Calculated results with some random noise added

1. 2H-WSe2 (P63/mmc), Ta on W's site next to a vacancy of W: approximate HSE06 (remark: Ta_W–v_W(-3) may not be converged) charge-state transition level (−2/−3) under the CBM 0.31 eV